Machine-learning estimates, not calculations

| Formula | Method | Separation work [J/m²] |
|---|---|---|
| tetragonal NiF₂(100) deposited on trigonal HfS₂(0001) | estimated r2SCAN+rVV10 | 0.28 |